According to an ML model of the study of a defect (r2SCAN+rVV10, against HSE06's band edges), interstitial C in PbS (Fm-3m) (remark: further charges may be stable) has a defect's formation energy in mid-gap, under the growth that favours it of 4.33 eV.

At the ML model of the study of a defect (r2SCAN, against HSE06's band edges) level, the hydrogen interstitial (H_{i}) in Li4Hg4SeS8 (No. 14) (remark: further charges may be stable) shows a defect's formation energy in mid-gap, under the growth that favours it of 0.91 eV.

According to ML-r2SCAN with HSE06 band edges, the sulfur vacancy (VS) in Pr2Si2S7 (No. 2) (in the growth limit that most favours this defect) (remark: further charges may be stable) has a formation energy with Fermi level in mid gap of 1.32 eV.

According to ML-r2SCAN with HSE06 band edges, a niobium dopant on a tungsten site (NbW) in La2WO6 (No. 19) (in the growth limit that most favours this defect) (remark: further charges may be stable) has a formation energy with Fermi level in mid gap of 0.53 eV.

According to an ML model of the study of a defect (r2SCAN+rVV10, against HSE06's band edges), a cesium dopant on a cadmium site (CsCd) in Cd2S5 (No. 12) (remark: further charges may be stable) has a defect's formation energy in mid-gap, under the growth that favours it of 1.22 eV.

At the ML-r2SCAN+rVV10 with HSE06 band edges level, a beryllium dopant on a boron site (BeB) in BN (No. 194) (in the growth limit that most favours this defect) (remark: further charges may be stable) shows a formation energy with Fermi level in mid gap of 1.53 eV.

At the ML model of the study of a defect (r2SCAN, against HSE06's band edges) level, the copper interstitial (Cu_{i}) in Hf2ON2 (No. 1) (remark: further charges may be stable) shows a defect's formation energy in mid-gap, under the growth that favours it of 2.18 eV.

At the ML-r2SCAN with HSE06 band edges level, the sulfur vacancy (Vac_{S}) in AgVP2S6 (No. 13) (in the growth limit that most favours this defect) (remark: further charges may be stable) shows a formation energy with Fermi level in mid gap of 0.80 eV.

At the ML-r2SCAN with HSE06 band edges level, a fluorine dopant on an oxygen site (FO) in AlSiO3 (No. 162) (in the growth limit that most favours this defect) (remark: further charges may be stable) shows a formation energy with Fermi level in mid gap of 1.78 eV.

According to an ML model of the study of a defect (r2SCAN+rVV10, against HSE06's band edges), a silver dopant on a cadmium site (AgCd) in Cd3ZnTe4 (No. 121) (remark: further charges may be stable) has a defect's formation energy in mid-gap, under the growth that favours it of 0.17 eV.

At the ML model of the study of a defect (r2SCAN+rVV10, against HSE06's band edges) level, the lithium interstitial (Li_{i}) in Cu2MgSnTe4 (No. 121) (remark: further charges may be stable) shows a defect's formation energy in mid-gap, under the growth that favours it of 0.64 eV.

According to ML-r2SCAN with HSE06 band edges, a phosphorus dopant on a chromium site (PCr) in SrCr2O4 (No. 4) (in the growth limit that most favours this defect) (remark: further charges may be stable) has a formation energy with Fermi level in mid gap of 1.92 eV.

According to ML-r2SCAN+rVV10 with HSE06 band edges, an antimony dopant on a tin site (SbSn) in Sn8Te7Se (No. 216) (in the growth limit that most favours this defect) (remark: further charges may be stable) has a formation energy with Fermi level in mid gap of 0.46 eV.

According to an ML model of the study of a defect (r2SCAN, against HSE06's band edges), the hydrogen interstitial (H_{i}) in Y3InO6 (No. 148) (remark: further charges may be stable) has a defect's formation energy in mid-gap, under the growth that favours it of 0.90 eV.

At the ML model of the study of a defect (r2SCAN+rVV10, against HSE06's band edges, with one trapped carrier's self-interaction removed) level, Cd vacancy in Cd4ZnTe5 (R3m) (remark: further charges may be stable) shows a defect's formation energy in mid-gap, under the growth that favours it of 0.90 eV.

At the ML-r2SCAN with HSE06 band edges level, a cesium antisite on the bismuth site (CsBi) in Cs3BiSb2 (No. 164) (in the growth limit that most favours this defect) (remark: further charges may be stable) shows a formation energy with Fermi level in mid gap of 1.22 eV.